crystal & functional & remark & static k value \\
\hline
melt-quenched amorphous Si$_{0.55}$Al$_{0.26}$Y$_{0.19}$O$_{1.78}$ & ML-r2SCAN & a learned potential made the glass & 7.13 \\
amorphous Hf81B11Ge8 oxide & ML-r2SCAN & a learned potential made the glass & 16.5 \\